formula & method & remark & EWF [eV] \\
\hline
LaNi on amorphous HfO2 & ML-DFT-r2SCAN & a learned potential made the glass; this method failed a lab check & 3.3 \\
crystalline Mo3ScN4 on amorphous HfO2 with 7 O/nm² between them & ML-DFT-r2SCAN & a learned potential made the glass; this method failed a lab check & 5.0 \\
GaMg/HfO2 interface & ML-DFT-r2SCAN & a learned potential made the glass; this method failed a lab check & 3.3 \\
Ni3Zr/ZrO2 interface & ML-DFT-r2SCAN & a learned potential made the glass; this method failed a lab check & 4.0 \\
Ga3Ta/ZrO2 interface & ML-DFT-r2SCAN & a learned potential made the glass; this method failed a lab check & 4.0 \\
Tl3Ir/ZrO2 interface & ML-DFT-r2SCAN & a learned potential made the glass; this method failed a lab check & 3.9 \\
Ti3Ir/ZrO2 interface, with 7 interfacial O atoms per nm² & ML-DFT-r2SCAN & a learned potential made the glass; this method failed a lab check & 3.7 \\
crystalline Nb3YN4/HfO2 interface, with 4.5 interfacial O atoms per nm² & ML-DFT-r2SCAN & a learned potential made the glass; this method failed a lab check & 4.5 \\